Surrogate-model predictions

{"formula": "tetragonal MoO2(001) on top of orthorhombic NiSi(001)", "xc": "ML-predicted r2SCAN+rVV10", "work of separation (WoS) [J/m2]": 2.46}
{"formula": "cubic Ir3Ge7(110) on top of monoclinic BiSe2(100)", "xc": "ML-predicted r2SCAN+rVV10", "remark": "this method failed a lab check: work of separation", "work of separation (WoS) [J/m2]": 1.52}
{"formula": "trigonal SrZn2P2(0001) on top of trigonal CaI2(0001)", "xc": "ML-predicted r2SCAN+rVV10", "work of separation (WoS) [J/m2]": 0.23}
{"formula": "Fm-3m YSe(100) on R-3m PtCoO2(0001)", "xc": "ML-predicted r2SCAN+rVV10", "work of separation (WoS) [J/m2]": 4.46}